* triclinic C₃₁H₁₆SbF₁₃N₂ (space group No. 1): ML-r2SCAN+rVV10 electron effective mass 6.7 m_e
* Mg₀.₇₅Hg₀.₂₅Se–In₀.₈₁₂₅Al₀.₁₈₇₅As₀.₈₇₅Sb₀.₁₂₅ heterointerface (substrate: GaSb(001)): ML-HSE06 + spin-orbit coupling (remark: this method failed a lab check) hole barrier from the first layer into the second -1.15 eV
* rhombohedral HfFe₆Ge₄ (space group No. 166), Fe–Ge exchange defect, charge: 0: ML-r2SCAN energy to exchange two nearby atoms 1.99 eV
* monoclinic Cs₂Lu₂Ti₃O₁₀ (space group No. 15): ML-r2SCAN+U bulk modulus 77 GPa
* CuAlP₂Se₆ (2L): ML-r2SCAN+rVV10 (remark: this method failed a lab check) work of separation 0.270 J/m²
* non-crystalline Sb–Te–Se–S (8 at.% Sb, 9 at.% Te, 9 at.% Se and 74 at.% S): an ML model of a learned potential density 3.04 g/cm³
* CoAl (110) deposited on thortveitite-type Y₂Si₂O₇ (110): ML-r2SCAN+rVV10 (remark: this method failed a lab check) work of separation 1.04 J/m²
* monoclinic CuHf₂O₅ (space group No. 5): ML-r2SCAN estimated band gap 0.86 eV
* tetragonal Fe₂LaAlN (space group No. 119): ML-r2SCAN bulk modulus 111 GPa
* triclinic BiTaO₄: ML-r2SCAN+rVV10 formation energy -2.46 eV/atom
* tetragonal HfTaPd₆ (space group No. 123), (001) face: ML-r2SCAN surface energy 1.84 J/m2
* AlSb₀.₅As₀.₅–Al₀.₀₆₂₅Ga₀.₉₃₇₅As₀.₃₁₂₅Sb₀.₆₈₇₅ heterointerface (substrate: InP(110)): ML-HSE06 + spin-orbit coupling (remark: this method failed a lab check) electron barrier from the first layer into the second -0.14 eV
* trigonal Ca₂Mg(ThO₃)₃ (space group No. 165): ML-r2SCAN bulk modulus 141 GPa
* rhombohedral Y₃FeO₆ (space group No. 148): ML-r2SCAN and HSE06 electronic permittivity 3.92
* In0.8125Ga0.1875As/AlAs on InP(110): ML-HSE06 + spin-orbit coupling (remark: this method failed a lab check) electron barrier from the first layer into the second 0.81 eV
* orthorhombic BaTi₂O₅ (space group No. 62), substitutional fluorine impurity at the oxygen site, in the growth regime where the defect forms most readily: ML-r2SCAN with HSE06 band edges (remark: further charges may be stable) formation energy with Fermi level in mid gap -1.16 eV
* tetragonal ordered MgMo₁.₅W₄.₅Se₈ (space group No. 121): ML-r2SCAN estimated band gap 0.80 eV
* P63/mmc Ta4AlC3(0001) on F-43m BP(110): ML-r2SCAN+rVV10 with HSE06 band edges (remark: this method failed a lab check) electron barrier 1.07 eV
* NbPd3Te (space group Pmmn): ML-r2SCAN shear modulus 24.2 GPa
* amorphous In47Si30W23 oxide: ML-r2SCAN with HSE06's shift (remark: a learned potential made the glass; this method failed a lab check) estimated Tauc gap 4.12 eV
* orthorhombic ordered LiAs₀.₅P₀.₅ (space group No. 71), Li–As exchange defect, charge: 0: ML-r2SCAN energy to exchange two nearby atoms 1.59 eV
* TaSi₂ (10-10) [P6₄22]/BiS₂ (10-1) [C2/m] stack: ML-r2SCAN+rVV10 (remark: this method failed a lab check) work of separation 2.21 J/m²
* Ag (111) [Fm-3m]/MoSi₂ (001) [I4/mmm] stack: ML-r2SCAN+rVV10 (remark: this method failed a lab check) work of separation 2.25 J/m²
* amorphous Si50Cu45Ta5 oxide: ML-HSE06 (remark: a learned potential made the glass) estimated gap with tail states 4.58 eV
* NASICON-type AgHf₂(PO₄)₃, (10-14) face, from the bulk band edges: ML-HSE06 ionization potential 7.89 eV
* non-crystalline Ge–Sb–S (23 at.% Ge, 58 at.% Sb and 19 at.% S): ML-r2SCAN+rVV10 (remark: a learned potential made the glass) formation energy 0.04 eV/atom
* tetragonal Pd₂Zn₁₀InTi₁₁ (space group No. 115), (001) face: ML-RPBE adsorption energy of OH by RPBE -0.31 eV
* interface between HfOs and Si (110): ML-r2SCAN interface energy 0.98 J/m²
* BaAu2SiTe4 (space group I222): ML-r2SCAN hole mass 0.40 m_e
* Re in Cu at 850 K: ML-r2SCAN free energy of segregation to grain boundaries -0.26 eV
* orthorhombic Li₃Mg₃AlB₃₂ (space group No. 25): ML-r2SCAN bulk modulus 170 GPa
* orthorhombic MgSc₂Ti₂₄N₃₂ (space group No. 63): ML-rev-vdW-DF2 formation energy -1.77 eV/atom